Machine-learning estimates, not calculations

crystal & theory & remark & ideal work of separation [J/m2] \\
\hline
tetragonal V3B2(110)/hexagonal Nb3S4(10-10) interface & ML-r2SCAN+rVV10 & - & 3.18 \\
cubic Ta3Al2C(100)/cubic MgAu(100) interface & ML-r2SCAN+rVV10 & - & 3.25 \\
cubic ThN(111)/hexagonal Mg(10-11) interface & ML-r2SCAN+rVV10 & - & 1.77 \\
cubic RhSi(111)/cubic V3Ge(100) interface & ML-r2SCAN+rVV10 & - & 4.39 \\
monoclinic Ni3Sn4(001)/AlB2-type YSi2(10-10) interface & ML-r2SCAN+rVV10 & - & 2.1 \\
P-62m TaN(11-20) on P4/mmm NbRu(101) & ML-r2SCAN+rVV10 & - & 4.01 \\
tetragonal TiAl3(112)/orthorhombic ZrGeTe4(010) interface & ML-r2SCAN+rVV10 & this method failed a lab check: work of separation & 0.7 \\
NaTl-type LiGa(110)/orthorhombic Sc2S3(001) interface & ML-r2SCAN+rVV10 & this method failed a lab check: work of separation & 1.13 \\
Ir(001) on BeO(10−10) (wurtzite structure) & ML-r2SCAN+rVV10 & this method failed a lab check: a work of adhesion's change between two substrates & 1.01 \\
Pbca HfO2(011) on Pnma NaMgF3(010) & ML-r2SCAN+rVV10 & - & 1.28 \\
cubic MgAu(110)/cubic LaTe(100) interface & ML-r2SCAN+rVV10 & - & 1.26 \\
Cmcm SrSn(001) on Pnma SrCaSi(101) & ML-r2SCAN+rVV10 & this method failed a lab check: work of separation & 1.49 \\